Learned estimates of DFT results (not first-principles results):

Task: estimate the ML-r2SCAN result for KTl2Ga3F12 in R-3m, no. 166.
Answer: cohesion energy 4.1 eV/atom

Q: What does ML-r2SCAN give for CuSc2O4 in Fd-3m, no. 227?
A: The R at λ = 650 nm is 9 %.